Properties predicted by machine learning for real and hypothetical materials.

ML-r2SCAN predicts that CoTi₃ in Pm3̄n has a plasma frequency of 2.85 eV.
ML-r2SCAN gives Be₂Fe₅Ta₃ in P4/mbm a plasma frequency of 2.50 eV.
ML-r2SCAN+rVV10 gives MoLa₆Te₅ in C2/m a plasma frequency of 1.81 eV.
ML-r2SCAN gives Ga₄CaLiSr in Immm a plasma frequency of 3.45 eV.
ML-r2SCAN gives Ga₉Mn₂Ca in P6/mmm a plasma frequency of 3.20 eV.
ML-r2SCAN predicts that Ga₃CrTi₄ in I4/mmm has a plasma frequency of 2.16 eV.
ML-r2SCAN predicts that Ga2Cu7Ni2Pt7 in I-4 has a plasma frequency of 3.69 eV.
ML-r2SCAN gives Ga₂La₃Ba₂ in C2/m a plasma frequency of 1.84 eV.
ML-r2SCAN gives RuNbTa₆ in I4/mmm a plasma frequency of 5.87 eV.
ML-r2SCAN predicts that Zn₃Hf₂Ca₃ in Immm has a plasma frequency of 3.20 eV.
ML-r2SCAN gives Sc₆La₉Ge₅As₄P₆ in Amm2 a plasma frequency of 2.05 eV.
ML-r2SCAN+D4, from the Fermi surface gives Ga₆MnY in P3̄1m a ⟨ħω_p⟩ of 4.15 eV.
ML-r2SCAN predicts that ZnAg₂Te₃ in P3̄m1 has a plasma frequency of 4.34 eV.
ML-r2SCAN gives Rh₂Cr₉V₃MnZr in Pm3̄m a plasma frequency of 2.78 eV.
ML-r2SCAN gives GaZn₃Ti₁₂ in P4/mmm a plasma frequency of 2.43 eV.
ML-r2SCAN predicts that Ti2IrTa in Cmmm has a plasma frequency of 4.86 eV.